# Predictions of a model fitted to DFT for materials that may not exist

| formula | symmetry | method | largest squared thickness coupling factor [%] |
|---|---|---|---|
| Al₄MgP₄S | R3m | ML-r²SCAN | 0.1 |
| chalcopyrite-type CuPN₂ | - | ML-r²SCAN | 0.1 |
| In₆Te₅S₁₀ | P6₅22 | ML-r²SCAN+rVV10 and r²SCAN | 1.1 |
| InZnKBr₄ | R3 | ML-r²SCAN+rVV10 and r²SCAN | 5.1 |
| AlAgGeS₄ | I-4 | ML-r²SCAN | 0.7 |
| MoO₃·H₂O | P1 | ML-r²SCAN | 19.6 |
| Nb₄Rb₃CsO₁₂ | I-4 | ML-r²SCAN | 2.4 |
| SnZn₂SiP₄ | I-42m | ML-r²SCAN | 0.0 |
| Ag₂KRb₃P₂ | Pm | ML-r²SCAN+rVV10 and r²SCAN | 0.3 |
| CsLaMn₂SiSnSe₈ | P6₃mc | ML-r²SCAN | 1.9 |
| Y₂LaBSeO₉ | P6₃ | ML-r²SCAN | 0.7 |
| Dy₄O₄Se₃ | Amm2 | ML-r²SCAN | 5.4 |
| Be₃ZnKF₉ | P-6c2 | ML-r²SCAN | 0.2 |
| Ca2MgHf2O7 | P-421m | ML-r²SCAN | 0.4 |
| La₂In₂Si₂PdO₁₁ | Cm | ML-r²SCAN | 4.4 |
| ordered Ca₀.₈Ba₀.₂Se | I4 | ML-r²SCAN+rVV10 and r²SCAN | 0.1 |